These calculated values have been blurred a little, so none is exact.

The entry for migration of the H interstitial in SnO (tin(II) oxide) (P4/nmm, tetragonal, tetragonal, charge state +1) records the approximate hybrid DFT (HSE06) migration barrier (within the (0 0 1) plane) as 0.76 eV.
For a system consisting of Be migration by the interstitial mechanism in Ge (Fd-3m, diamond-cubic, charge +2), the approximate DFT (r2SCAN) migration barrier (in all three dimensions) is about 0.24 eV.
The approximate DFT (r2SCAN) prediction for the migration barrier (along [0 0 1]) of migration of the Cu interstitial in GeO₂ (germanium oxide) (P4₂/mnm, tetragonal, rutile, charge state +1) is 0.44 eV.
The migration barrier (in all three dimensions) for V_As-mediated N_As diffusion in AlAs (aluminium arsenide) (F-43m, cubic, zinc-blende, charge state -1), according to approximate DFT (r2SCAN), is 1.79 eV.
In this work, the migration barrier (in all three dimensions) for migration of the In interstitial in CaF₂ (calcium difluoride) (Fm-3m, cubic, fluorite-type, charge state +1) (remark: r2SCAN's barrier changed by -0.34 eV from the smaller supercell to the larger, so it may not be converged in the cell's size) at the approximate DFT (r2SCAN) level is about 1.4 eV.
Note that the approximate hybrid DFT (HSE06) migration barrier (in all three dimensions) for migration of the Mo interstitial in Y₃Al₅O₁₂ (yttrium aluminium garnet) (Ia-3d, cubic, garnet, charge state +2, unpaired electrons: 2) is about 1.3 eV.
Checked the approximate DFT (r2SCAN) migration barrier (in all three dimensions) for Ni migration by the vacancy mechanism in TiN (Fm-3m, rock-salt, on Ti's site, paired with a vacancy of Ti) and got 2.9 eV.
For the migration barrier (along [0 0 1]) of migration of the Au interstitial in Si₃N₄ (trisilicon tetranitride) (P6₃/m, hexagonal, β-phase, charge state +1), approximate DFT (r2SCAN) yields 0.13 eV.
Based on approximate hybrid DFT (HSE06), the migration barrier (in all three dimensions) for migration of the S interstitial in In₂O₃ (indium sesquioxide) (Ia-3, cubic, bixbyite, charge state +2) is estimated at about 1.31 eV.
For reference, the approximate DFT (r2SCAN) migration barrier (in all three dimensions) for migration of the Fe interstitial in Y₃Al₅O₁₂ (yttrium aluminium garnet) (Ia-3d, cubic, garnet, charge state +3, unpaired electrons: 5) is 1.2 eV.
According to approximate DFT (r2SCAN), the migration barrier (in all three dimensions) for V_Si-mediated As_Si diffusion in NiSi₂ (nickel disilicide) (Fm-3m, cubic, fluorite-type) equals 1.69 eV.
Next is migration of the Fe interstitial in YF₃ (yttrium(III) fluoride) (Pnma, orthorhombic, orthorhombic, charge state 0, unpaired electrons: 2) (remark: The lowest form's or the saddle's largest moves, in the smaller cell and then in HSE06, add up to over 0.8 Å, so HSE06's value is less sure), where approximate DFT (r2SCAN) puts the migration barrier (along [0 1 0]) at about 0.4 eV.
